# Properties predicted by machine learning for possibly hypothetical materials

According to ML-r2SCAN, Cu2MgO4 (copper magnesium oxide) (space group No. 13) has an electron effective mass m* of 1.4 m0. According to ML-r²SCAN+U, NaMo2(P2O7)2 (space group No. 1) has a bulk modulus B of 57 GPa. According to ML-r²SCAN+rVV10 with HSE06 band edges, tetragonal BaTe3 (001) with a cubic PbS (100) overlayer has a hole barrier from PbS into BaTe3 of 1.5 eV. At the ML-r²SCAN+rVV10 level, FrTaOCl4 (space group No. 5) shows a hole effective mass m_p* of 4 m0.